Learned estimates of DFT results for real and hypothetical materials.

When In0.3125Ga0.6875P/Al0.5625Ga0.4375As on ZnSe0.5Te0.5(001) is calculated with ML-HSE06+SOC (remark: this method failed a lab check), the electron barrier from the first layer into the second is 0.20 eV.
We ran ML-r²SCAN on BiNi2Sc5 in No. 140 and found that its formation energy is -0.47 eV/atom.
We ran ML-r²SCAN on a (001)-oriented Cr6Ga4S15 surface in No. 60 (from the bulk band edges) and found that its ionization energy is 5.94 eV.
We ran ML-r²SCAN on the HfO2–PdTi interface (remark: a learned potential made the glass; this method failed a lab check) and found that its effective work function is 3.75 eV.
We ran ML-r²SCAN on a neutral missing boron atom in B12CaY in No. 225 (under boron-rich conditions) and found that its formation energy is 3.57 eV.
We ran ML-r2SCAN+rVV10 with HSE06 band edges on La on Ba's site in BaCa5Te6 in C2/m (in the growth that favours it most) (remark: further charges may be stable) and found that its formation energy with Fermi level in mid gap is -0.91 eV.
We ran ML-r2SCAN+rVV10 with HSE06 band edges on a cubic SrTiO3 (110)/t-ZrO2 (101) heterostructure and found that its valence offset (film less substrate) is 0.39 eV.
We ran ML-HSE on a (101)-oriented InKSe2 surface in No. 122 (from the bulk band edges) and found that its ionization energy is 5.11 eV.
When a β-Al1.25In0.5Ga0.25O3/β-AlIn0.25Ga0.75O3 heterostructure on β-Al0.25In0.25Ga1.5O3(010) is calculated with an ML model of a dielectric-dependent hybrid+SOC (remark: this method failed a lab check), the electron barrier from the first layer into the second is 0.19 eV.
When TaWSe4 in P-3m1 is calculated with ML-r²SCAN, the formation energy is -0.74 eV/atom.
When Au6BaMg6 in No. 71 is calculated with ML-r²SCAN, the shear modulus is 24.2 GPa.
When a (102)-oriented Bi2HgS surface in No. 139 is calculated with ML-r2SCAN+rVV10, the surface energy is 0.34 J/m2.
When a MgS0.875Se0.125/ZnS0.625Te0.375 heterostructure on In0.3125Ga0.6875As(110) is calculated with ML-HSE06+SOC (remark: this method failed a lab check), the hole barrier from the first layer into the second is -1.78 eV.
When an In0.8125Al0.1875As/CdSe heterostructure on MgSe(001) is calculated with ML-HSE06+SOC (remark: this method failed a lab check), the electron barrier from the first layer into the second is -0.15 eV.
When a (100)-oriented MgPSe surface in No. 62 is calculated with an ML model of the study of adsorption in HSE06+D4 (starting from r2SCAN's structures), the adsorption energy of H by HSE06+D4 is 0.71 eV.
When 1L-WSSe (Se side down) in contact with TiN (100) is calculated with ML-r2SCAN+rVV10 with HSE06 band edges (remark: this method failed a lab check), the electron barrier is 0.27 eV.
We ran ML-r2SCAN+rVV10 on amorphous Al44Nb39Ti17 oxide (remark: a learned potential made the glass) and found that its formation energy is -3.06 eV/atom.
When BaBiHg2 in No. 62 is calculated with ML-GGA-PBEsol, the estimated band gap is 0.00 eV.
We ran ML-HSE06+D3 on copper germanium sulfide in No. 9 and found that its estimated band gap is 1.30 eV.
We ran ML-DD-RSH-CAM with spin-orbit coupling on GePbS2 in No. 26 and found that its estimated band gap is 1.28 eV.
We ran ML-r²SCAN on the (103) surface of BaZn2Ge2 in I4/mmm and found that its work function is 3.54 eV.
We ran ML-r2SCAN+rVV10 on Pb (111) on a Zr-terminated orthorhombic perovskite-type SrZrO3 (010) substrate (remark: this method failed a lab check) and found that its work of separation is 0.57 J/m².
We ran ML-r2SCAN on a learned potential's paths on diffusion of interstitial bromine in BrLa3O8Si2 in No. 15 (ion charge: -1, path: the easiest) and found that its migration barrier is 0.15 eV.
We ran ML-r2SCAN+U on CoO6Sb2Tc in No. 15 and found that its bulk modulus is 85 GPa.